Zr2Nb2C3 (R-3m)
functional: ML-r2SCAN
room-temperature resistivity: 20.3 uOhm cm

Nb15TcC16 (I4mm)
functional: ML-r2SCAN
room-temperature resistivity: 55 uOhm cm

Al2CrSiPd (P4/mmm)
functional: ML-r2SCAN
room-temperature resistivity: 28.1 uOhm cm

Sr2Ni6As2P3 (R-3c)
functional: ML-r2SCAN
room-temperature resistivity: 51 uOhm cm

W2AlC (P63/mmc)
functional: ML-r2SCAN
room-temperature resistivity: 24.2 uOhm cm

CaLaSn2Pd10 (P4/mmm)
functional: ML-r2SCAN
room-temperature resistivity: 12.1 uOhm cm

TiAg5SeCl2 (P-31m)
functional: ML-r2SCAN
room-temperature resistivity: 55 uOhm cm

Sc5In12Ni6 (Pcca)
functional: ML-r2SCAN
room-temperature resistivity: 50 uOhm cm

PbIn8O8 (Fm-3m)
functional: ML-r2SCAN
room-temperature resistivity: 56 uOhm cm

Cs7NaTe (P-6m2)
functional: ML-r2SCAN
room-temperature resistivity: 24.3 uOhm cm

Pu3Pd4 (C2/m)
functional: ML-PBEsol
room-temperature resistivity: 76 uOhm cm

CuSb2 (Pa-3)
functional: ML-r2SCAN
room-temperature resistivity: 20.0 uOhm cm

EuSi2Au (P63/mmc)
functional: ML-PBEsol
room-temperature resistivity: 36.2 uOhm cm

yttrium tritelluride (Cmcm)
functional: ML-PBEsol + SOC
room-temperature resistivity: 20.5 uOhm cm

Zn3Si2GeP6 (P4/mmm)
functional: ML-r2SCAN
room-temperature resistivity: 33.5 uOhm cm

BaAgIn5 (P4/mmm)
functional: ML-r2SCAN
room-temperature resistivity: 26.6 uOhm cm

Y2GeO2 (I4/mmm)
functional: ML-r2SCAN
room-temperature resistivity: 38.4 uOhm cm

Y2Cu6Si7W6 (Fmm2)
functional: ML-r2SCAN
room-temperature resistivity: 73 uOhm cm

CaRuIrP2 (P3221)
functional: ML-r2SCAN
room-temperature resistivity: 118 uOhm cm

Sr4NAl3 (R-3m)
functional: ML-r2SCAN
room-temperature resistivity: 91 uOhm cm

Ti7SiN8 (Fm-3m)
functional: ML-r2SCAN
room-temperature resistivity: 37.4 uOhm cm

Au3Si (Cmcm)
functional: ML-r2SCAN
room-temperature resistivity: 20.7 uOhm cm

TiSe (P63/mmc)
functional: ML-r2SCAN
room-temperature resistivity: 72 uOhm cm

OGa2 (P6222)
functional: ML-PBEsol
room-temperature resistivity: 33.5 uOhm cm

CaDyZr6In4 (P63/mmc)
functional: ML-r2SCAN
room-temperature resistivity: 79 uOhm cm

In12Ga2Pd15Pt3 (P4/mmm)
functional: ML-r2SCAN
room-temperature resistivity: 12.6 uOhm cm

ThIrPt3 (I4mm)
functional: ML-PBEsol + SOC
room-temperature resistivity: 31.9 uOhm cm

CaPbZn (P213)
functional: ML-r2SCAN
room-temperature resistivity: 59 uOhm cm

Mg8Zn2In (Immm)
functional: ML-r2SCAN
room-temperature resistivity: 11.0 uOhm cm

Mn2GeTaSe6 (P2/c)
functional: ML-r2SCAN
room-temperature resistivity: 174 uOhm cm

Ca7ZnIn16Sn16 (Cmcm)
functional: ML-r2SCAN
room-temperature resistivity: 71 uOhm cm

La2ErSe (Pmmm)
functional: ML-r2SCAN
room-temperature resistivity: 70 uOhm cm